Estimated by a model fitted to DFT

Within ML-r2SCAN, W on interstitial sites in the +1 charge state in hafnon, HfSiO4 is found to have a migration energy of 1.05 eV.

The 0 state of vacancy-assisted Zr on B sites (with V_B) in zinc-blende BAs was studied in ML-estimated r2SCAN, where its activation energy for migration equals 3.82 eV.